# Machine-learning estimates for possibly hypothetical materials

With ML-r²SCAN+rVV10, we obtain for the (100) surface of C15H11NO [P-1] an ionisation energy of 5.16 eV. Calculations on Li3Y2InF12 [I41/a] with ML-r2SCAN yield an electronic dielectric constant of 2.25. With ML-r²SCAN+rVV10, we obtain for amorphous Te9Ge91 (remark: a learned potential made the glass) a volumetric mass density of 5.36 g/cm³. With ML-r2SCAN, we obtain for a rhombohedral CaTi₄Te₈(101̄7) slab [R3̄m, #166] a γ_surf of 0.27 J/m². Calculations on Sn6Te2Se3S [P-1] with ML-HSE06 yield a predicted bandgap of 0.60 eV. With ML-HSE06 + SOC, we obtain for the interface of InAs with InₓAl₁₋ₓP (x = 0.75) grown on InP(001) (remark: this method failed a lab check) a CBM of In₀.₇₅Al₀.₂₅P relative to InAs of 0.81 eV. With ML-r²SCAN with HSE06 band edges, we obtain for the interface between PdPb₂ and InAlAs₂(110) (remark: this method failed a lab check) an n-type SBH of 0.67 eV. Calculations on rhombohedral Tl₃TaSe₄ [R3, #146] with ML-r2SCAN yield an effective hole mass of 1.16 mₑ. Calculations on the a-SiO₂/a-HfO₂ interface with AlO_x interlayer (Al dose 3.6×10¹⁴ cm⁻²) with ML-r2SCAN (remark: a learned potential made the glass; this method failed a lab check; the HfO2 is largely crystalline) yield a ΔVth of 0.200 V. Calculations on Pt3Si4 [Cc] with ML-r²SCAN+rVV10 yield a formation energy per atom of -0.53 eV/atom. With ML-r²SCAN+rVV10, we obtain for monolayer GaTe on VS2 an ideal work of separation (unrelaxed) of 0.27 J/m². Calculations on substitutional lanthanum on the calcium site (LaCa) in cubic CaO [Fm3̄m, #225] with ML-r²SCAN with HSE06 band edges (remark: further charges may be stable) yield a (0/+1) defect level above the top of the valence band of 5.31 eV. Calculations on S on P's site in SrAgP [P63/mmc] with ML-r²SCAN with HSE06 band edges (remark: further charges may be stable) yield an acceptor ionization energy (−1/0) of 0.87 eV. With ML-r²SCAN+rVV10 with HSE06 band edges, we obtain for Mo(110) on Pb-ended PbTiO3(100) (tetragonal perovskite structure) an n-type SBH of 0.69 eV. Calculations on tetragonal Hf₃Ge₄Al [P4/mmm, #123] with ML-PBEsol yield a bulk modulus B0 of 125 GPa. With ML-r2SCAN, we obtain for rhombohedral La₃Pt₈Ge [R3m, #160] a predicted bandgap of 0.00 eV.